Estimated by a model fitted to DFT

- Si (Fd-3m), Lu migration by the interstitial mechanism, diamond-cubic, charge +3: ML-r2SCAN migration barrier 1.33 eV
- monoclinic ZrO2 (P21/c), nearest-neighbour configuration of F at an interstitial site and substitutional Li on the Zr site: ML-predicted HSE06 Fermi-level-dependent binding energy at mid-gap -0.05 eV
- zinc-blende ZnS, Y_Zn–V_Zn pair [-1]: ML-r2SCAN rate-limiting migration barrier 1.58 eV
- bixbyite In2O3, interstitial Mn next to interstitial Ni: ML-HSE06 energy released by the reaction Mn_i(+1) + Ni_i(+1) → Mn_i–Ni_i(+2) 0 eV